Predictions of a model fitted to DFT for real and hypothetical materials:

Q: What does ML-r²SCAN+rVV10 with HSE06 band edges give for D88 Ti<sub>5</sub>Si<sub>3</sub>(10-10) on top of hexagonal BN(0001) (remark: this method failed a lab check)?
A: The n-type SBH is 1.68 eV.

Q: What does ML-r²SCAN+rVV10 give for Y<sub>8</sub>P<sub>3</sub>Se<sub>4</sub>S (P2<sub>1</sub>/m)?
A: The plasma frequency ω<sub>p</sub> is 3.67 eV.